Crystal  Space group  Method  Total infrared intensity [km/mol]
InPO4  C2/m, No. 12  ML-r2SCAN  4556
Ca5Te4S  P-1  ML-r2SCAN+rVV10 and r2SCAN  3241
Ba3Sc2Te2S4  R-3m, No. 166  ML-r2SCAN+rVV10 and r2SCAN  5908
SbSe2  C2/m, No. 12  ML-r2SCAN+rVV10 and r2SCAN  1522
Rb3Lu(AsO4)2  P-3m1  ML-r2SCAN  7289
CoTa2Se2O4F12  P-1, No. 2  ML-r2SCAN+U+rVV10 and HSE06  7639
SrP2O6  P2_1/c, No. 14  ML-r2SCAN  6031
Li2PtO2  Immm, No. 71  ML-r2SCAN  2696